Approximate values from a learned model for materials that may not exist:

ML-r²SCAN+rVV10 with HSE06 band edges run on monolayer SnSe2 on Ru(0001) (remark: this method failed a lab check) finished: electron Schottky barrier = 0.31 eV
ML-r²SCAN+rVV10 with HSE06 band edges run on cubic CsBr(110) covered by tetragonal WSi2(001) (remark: this method failed a lab check) finished: electron Schottky barrier = 2.97 eV
ML-r²SCAN with HSE06 band edges run on Tl2HfTe3 (P21/m), Pb on Tl's site (remark: further charges may be stable) finished: (−/0) CTL above the VBM = 0.52 eV
ML-r²SCAN run on Cu2 Pd1 Sc8 (C2/m) finished: plasma energy ħω_p = 1.61 eV
ML-r²SCAN0 run on Ag(ClO3)2·H2O (P21/c) finished: εs = 5.75
ML-HSE06+SOC run on Si0.84375Ge0.15625/Si0.0625Ge0.9375 on Ge(001) (remark: this method failed a lab check) finished: barrier height for electrons going from Si0.84375Ge0.15625 to Si0.0625Ge0.9375 = 0.67 eV
ML-r²SCAN+rVV10 with HSE06 band edges run on 1L-PbI2 contacted by Pb(111) (remark: this method failed a lab check) finished: electron Schottky barrier = -0.30 eV
ML-HSE06+SOC run on InxGa1−xAs (x = 0.125)/In0.1875Al0.8125As0.75Sb0.25 interface on a (110) InAs substrate (remark: this method failed a lab check) finished: barrier height for electrons going from In0.125Ga0.875As to In0.1875Al0.8125As0.75Sb0.25 = 1.00 eV
ML-r²SCAN+rVV10 run on As6 N1 Sr12 (R-3) finished: estimated VBM–CBM gap = 0.00 eV
ML-r²SCAN+rVV10 run on bilayer HgCdPBr (remark: this method failed a lab check) finished: work of separation W_sep = 0.361 J/m^2
ML-r²SCAN run on cobalt-titanium-niobium-boron metallic glass (66 at.% Co, 18 at.% Ti, 5 at.% Nb and 11 at.% B) (remark: a learned potential made the glass; the modulus is about 15% above a fully relaxed glass's) finished: modulus of elasticity = 159 GPa
ML-HSE06 run on amorphous germanium-arsenic-sulfur (27 at.% Ge, 26 at.% As and 47 at.% S) (remark: a learned potential made the glass) finished: estimated Eg (without band tails) = 2.27 eV
ML-r²SCAN run on Al4 Pd9 Sr1 (I4/mcm) finished: plasma energy ħω_p = 3.65 eV
ML-r²SCAN+rVV10 run on a-Ca23.7In21O55.3 (remark: a learned potential made the glass) finished: mass density = 4.87 g/cm³
ML-r²SCAN run on Ag2 F4 Ni1 (Pbam) finished: K0 = 84 GPa
ML-r²SCAN run on Hf2Co3Ir (P63/mmc) finished: plasma energy ħω_p = 2.36 eV
ML-r²SCAN with hybrid band edges run on amorphous Sr0.7Al0.3O1.15 on Si (remark: a learned potential made the glass; this method failed a lab check) finished: barrier height for electrons going from Si to Sr0.7Al0.3O1.15 = 1.38 eV
ML-r²SCAN run on Ac4 Cu5 Ge5 La6 (P-4m2) finished: K0 = 55 GPa
ML-r²SCAN run on As1 O10 Sb1 Ta2 (P4bm) finished: effective hole mass = 2.31 m_0
ML-r²SCAN+rVV10 run on amorphous As9Ta10Se41Te40 (remark: a learned potential made the glass) finished: formation energy E_f = -0.12 eV per atom
ML-r²SCAN run on Cd2In4Se3Te5 (Cm) finished: optical dielectric constant calculated with r2SCAN = 8.1
ML-r²SCAN run on Ba1 Bi2 O8 Se1 (C222) finished: estimated VBM–CBM gap = 1.20 eV
ML-HSE06 run on Ge3 S4 Zn1 (P-43m) finished: estimated VBM–CBM gap = 1.72 eV
ML-r²SCAN run on KMgPO4·6H2O (F-43m) finished: average electron effective mass = 0.51 m_0